Estimated by a model fitted to DFT

Calculations on Fd-3m ScNi2(111) on F-43m CdSe(110) with ML-predicted r2SCAN+rVV10 (remark: this method failed a lab check: work of separation) yield a work of separation W_sep of 2.09 J/m^2.
Calculations on cubic KBr(100)/tetragonal Ba₃In₂O₆(001) with ML-predicted r2SCAN+rVV10 yield a work of separation W_sep of 0.34 J/m^2.
Calculations on trigonal BaSb₂O₆(101̄2)/tetragonal SnO(001) with ML-predicted r2SCAN+rVV10 yield a work of separation W_sep of 0.55 J/m^2.
Calculations on cubic ErMg(110)/cubic CaF₂(111) with ML-predicted r2SCAN+rVV10 (remark: this method failed a lab check: work of separation) yield a work of separation W_sep of 0.62 J/m^2.
With ML-predicted r2SCAN+rVV10, we obtain for orthorhombic NiGe(001)/cubic TmAu(100) a work of separation W_sep of 3.19 J/m^2.
With ML-predicted r2SCAN+rVV10, we obtain for orthorhombic SrSn(010)/cubic Cu₃NbSe₄(110) (remark: this method failed a lab check: work of separation) a work of separation W_sep of 1.07 J/m^2.
Calculations on La(001) bonded to MnP-type PdSi(011) with ML-predicted r2SCAN+rVV10 (remark: this method has passed no lab check, and failed one on pairs that react) yield a work of separation W_sep of 3.01 J/m^2.
Calculations on orthorhombic PtSi(100)/cubic LiTl(100) with ML-predicted r2SCAN+rVV10 yield a work of separation W_sep of 2.26 J/m^2.
Calculations on P6222 TaGe2(10-10) on Fm-3m TiC(100) with ML-predicted r2SCAN+rVV10 yield a work of separation W_sep of 2.32 J/m^2.
With ML-predicted r2SCAN+rVV10, we obtain for hexagonal Mo₂GaC(0001)/tetragonal IrO₂(110) a work of separation W_sep of 4.33 J/m^2.
Calculations on trigonal MgBe₂N₂(101̄1)/tetragonal CuBS₂(110) with ML-predicted r2SCAN+rVV10 yield a work of separation W_sep of 0.55 J/m^2.
Calculations on orthorhombic Sc₂S₃(001)/cubic AlSb(100) with ML-predicted r2SCAN+rVV10 yield a work of separation W_sep of 0.85 J/m^2.
With ML-predicted r2SCAN+rVV10, we obtain for cubic LuPd(110)/cubic Ir(100) a work of separation W_sep of 4.65 J/m^2.
Calculations on Pm-3m Ti3AlC(111) on Pna21 ZnCl2(110) with ML-predicted r2SCAN+rVV10 (remark: this method failed a lab check: work of separation) yield a work of separation W_sep of 1.6 J/m^2.
With ML-predicted r2SCAN+rVV10, we obtain for tetragonal CuAu(001)/orthorhombic Sr₃Sn₂O₇(100) (remark: this method failed a lab check: work of separation) a work of separation W_sep of 1.18 J/m^2.
With ML-predicted r2SCAN+rVV10, we obtain for hexagonal Ho(0001)/trigonal PtTe₂(0001) a work of separation W_sep of 2.17 J/m^2.
Calculations on tetragonal Mo₅Ge₃(100)/rhombohedral MgCN₂(011̄2) with ML-predicted r2SCAN+rVV10 (remark: this method failed a lab check: work of separation) yield a work of separation W_sep of 0.85 J/m^2.
Calculations on monoclinic LaTaO₄(100)/cubic AlAs(110) with ML-predicted r2SCAN+rVV10 yield a work of separation W_sep of 1.27 J/m^2.
Calculations on cubic GaN(110)/orthorhombic CdP₂(100) with ML-predicted r2SCAN+rVV10 yield a work of separation W_sep of 0.76 J/m^2.
With ML-predicted r2SCAN+rVV10, we obtain for hexagonal FeSn(101̄0)/orthorhombic IrSi(011) a work of separation W_sep of 2.61 J/m^2.
Calculations on tetragonal Hf₃Ge(110)/tetragonal WO₃(001) with ML-predicted r2SCAN+rVV10 (remark: this method failed a lab check: work of separation) yield a work of separation W_sep of 3.47 J/m^2.
With ML-predicted r2SCAN+rVV10, we obtain for Ta(110) bonded to molybdenum disilicide-type WSi₂(001) (remark: this method has passed no lab check, and failed one on pairs that react) a work of separation W_sep of 4.6 J/m^2.
With ML-predicted r2SCAN+rVV10, we obtain for Pm-3m ZrRu(100) on P-3m1 La2O3(0001) (remark: this method failed a lab check: work of separation) a work of separation W_sep of 2.04 J/m^2.
Calculations on Pm-3m MgAg(100) on I41/a SrZnF4(001) with ML-predicted r2SCAN+rVV10 (remark: this method failed a lab check: work of separation) yield a work of separation W_sep of 1.2 J/m^2.
With ML-predicted r2SCAN+rVV10, we obtain for Cmcm NbB(001) on Pbcn Mo2C(101) a work of separation W_sep of 4.86 J/m^2.
With ML-predicted r2SCAN+rVV10, we obtain for rhombohedral NiS(112̄0)/orthorhombic ScGe(001) a work of separation W_sep of 2.06 J/m^2.
Calculations on cubic CoSi₂(111)/cubic CuAu₃(111) with ML-predicted r2SCAN+rVV10 yield a work of separation W_sep of 2.45 J/m^2.
Calculations on cubic V₃Ge(100)/cubic NdCd(111) with ML-predicted r2SCAN+rVV10 yield a work of separation W_sep of 2.79 J/m^2.
Calculations on hexagonal Y₅Si₃(0001)/hexagonal CaIn₂P₂(0001) with ML-predicted r2SCAN+rVV10 (remark: this method failed a lab check: work of separation) yield a work of separation W_sep of 2.28 J/m^2.
With ML-predicted r2SCAN+rVV10, we obtain for rhombohedral MoS₂(0001)/cubic CaF₂(111) a work of separation W_sep of 0.28 J/m^2.
Calculations on cubic CdTe(110)/monoclinic SrAl₄O₇(001) with ML-predicted r2SCAN+rVV10 yield a work of separation W_sep of 0.94 J/m^2.
With ML-predicted r2SCAN+rVV10, we obtain for Fm-3m Th(100) on P42/mnm RuO2(101) a work of separation W_sep of 5.52 J/m^2.